Estimated by a model fitted to DFT

crystal  symmetry  case  method  result
h-BN  P63/mmc  B_i interstitial paired with a Ni_i interstitial  estimated HSE06  complex binding energy with E_F at the conduction band's bottom 1.8 eV
polar orthorhombic HfO2  -  B on Hf's site next to Zr on Hf's site  ML-estimated HSE06  fixed-charge binding energy for B_Hf(-1) + Zr_Hf(0) → B_Hf–Zr_Hf(-1) 0.1 eV
wurtzite AlN  P63mc  Re on the Al site next to Zn at an Al site  estimated HSE06  defect-pair binding energy for Re_Al(+2) + Zn_Al(0) → Re_Al–Zn_Al(+2) 1.07 eV
diamond-cubic Ge  Fd-3m  Cl_Ge-N_i complex  ML-HSE06  defect-pair binding energy for Cl_Ge(+2) + N_i(0) → Cl_Ge–N_i(+2) 1.82 eV
diamond cubic Si  Fd-3m  beryllium at a silicon site next to substitutional platinum on the silicon sublattice  estimated HSE06  association energy for Be_Si(-2) + Pt_Si(0) → Be_Si–Pt_Si(-2) 0.56 eV
monoclinic ZrO2  P21/c  missing zirconium atom paired with a Li_i interstitial  ML-HSE06  complex binding energy for total charge -1 2.62 eV
beta-Ga2O3  C2/m  complex of Cu on the Ga site and an extra, interstitial Ga atom  estimated HSE06  stabilization energy of the pair in Cu_Ga(0) + Ga_i(+3) → Cu_Ga–Ga_i(+3) 1.01 eV
wurtzite GaN  P63mc  interstitial Ga in the first coordination shell of a single Y atom replacing Ga  ML-estimated HSE06  complex binding energy with E_F at the valence band's top 1 eV
4H-SiC  -  complex of vanadium in an interstitial position and a substitutional As impurity at the C site  estimated DFT-HSE06  association energy (EF at the VBM, isolated defects minus complex) -1.05 eV
α-Al2O3  -  single Ga atom replacing Al paired with one K atom in place of a host Al atom at nearest-neighbour distance  surrogate HSE06  charge-neutral pair binding energy 0.3 eV
rutile GeO2  P42/mnm  As substituting for Ge paired with Na in place of one Ge atom  surrogate HSE06  binding energy (positive if they attract) (As_Ge(+1) + Na_Ge(+1) → As_Ge–Na_Ge(+2)) 0.2 eV
fluorite CaF2  -  nearest-neighbor pair of an O atom at an interstitial site and Cu replacing a Ca atom  ML-HSE06  binding energy of the pair in charge state +1 0.95 eV